Compound & Space group & Case & Method & Remark & Result \\
\hline
Fe$_2$B$_3$(130) surface & Cmcm & - & ML-r2SCAN & - & E$_{vac}$ − E$_F$ 4.96 eV \\
Sr$_3$Nb gate on a-ZrO$_2$, interfacial oxygen 7 nm⁻² & - & - & ML-r2SCAN & a learned potential made the glass; this method failed a lab check & gate electrode EWF 3.50 eV \\
SrFeP$_2$O$_7$ & P2$_1$/c & - & ML-r²SCAN+U and HSE06 & - & high-frequency dielectric constant ε$_∞$ 2.74 \\
β-Al0.75In0.5Ga0.75O3/β-Al1.25Ga0.75O3 on β-Al0.5Ga1.5O3(010) & - & - & an ML model of a dielectric-dependent hybrid + spin-orbit coupling & this method failed a lab check & ΔE$_v$ (β-Al$_{0.75}$In$_{0.5}$Ga$_{0.75}$O$_3$ relative to β-Al$_{1.25}$Ga$_{0.75}$O$_3$) 0.16 eV \\
P4/nmm PrOI(001) on Fd-3m La2Zr2O7(110) & - & - & ML-r²SCAN+rVV10 with HSE06 band edges & 4f levels left out & ΔE$_v$ (PrOI relative to La$_2$Zr$_2$O$_7$) -0.32 eV \\
BaSrCd2Ag8 & Pmn21 & (120) surface & ML-RPBE & - & adsorption energy of atomic hydrogen at the GGA-RPBE level -0.04 eV \\
sodium dichromate & P$\bar{1}$ & interchange of one Na atom and one Cr atom, charge: 0 & ML-r2SCAN & - & formation energy of a pair of neighbouring anti-site defects 4.20 eV \\
Sr$_4$Al$_4$V$_2$Ga$_5$Pt & Amm2 & neutral Sr vacancy, Sr-rich & ML-r2SCAN & - & defect formation enthalpy ΔH$_f$ 2.38 eV \\
Ti$_7$MoN$_8$ & P1 & - & ML-r2SCAN & - & plasma energy ħω_p 3.89 eV \\
rubidium molybdate & Fd$\bar{3}$m & - & ML-HSE06 & - & high-frequency dielectric constant ε$_∞$ 2.59 \\
V2In2Fe3Si5 & Cmce & - & ML-r2SCAN & - & plasma energy ħω_p 1.78 eV \\
La2Y6ScGa9 & Cm & - & ML-r2SCAN & - & formation energy -0.66 eV atom⁻¹ \\
C in Mo at 850 K & - & - & ML-r2SCAN & - & free energy change per solute atom on segregation from the bulk to grain boundaries -2.20 eV \\
glassy silicon scandium oxynitride (Si$_{0.88}$Sc$_{0.12}$O$_{1.052}$N$_{0.592}$) & - & - & an ML model of a learned potential & - & mass density ρ$_m$ 2.71 g/cc \\
Nb$_2$F$_5$Br & Pmmn & - & ML-r²SCAN+rVV10 & - & modulus of rigidity (G) 20.7 GPa \\
germanium nitride(111) surface & Fd$\bar{3}$m & - & ML-r²SCAN+rVV10 & - & E$_{vac}$ − E$_{VBM}$ 5.56 eV \\
Sr$_3$Al$_3$In$_{10}$Cu$_3$ & P$\bar{4}$2m & - & ML-r2SCAN & - & electrical resistivity at 300 K 23.0 μΩ·cm \\
SrCoF$_4$ & I4/mcm & - & ML-r²SCAN+U & - & bulk modulus K 76 GPa \\
Ca(111) on NaCl(001) (rock salt structure) & - & - & ML-r²SCAN+rVV10 & this method failed a lab check & interface separation energy 0.25 J/m² \\
ZnInVF$_6$ & P2$_1$ & - & ML-r²SCAN+U and HSE06 & - & static dielectric constant ε$_0$ 15.7 \\
cubic Cu$_3$NbS$_4$(110) covered by hexagonal La(0001) & - & - & ML-r²SCAN+rVV10 with HSE06 band edges & this method failed a lab check & Schottky barrier to the conduction band 0.64 eV \\
SrPr$_2$Sc$_2$O$_7$ & P6$_3$mc & - & ML-r2SCAN & - & modulus of rigidity (G) 64 GPa \\
Mn$_4$Ni(310) surface & I4/m & - & ML-r2SCAN & - & E$_{vac}$ − E$_F$ 4.37 eV \\
Rb$_2$MnBr$_2$Cl$_4$ & I$\bar{4}$2m & - & ML-r²SCAN+U+rVV10 & - & electron effective mass m* 1.23 m_e \\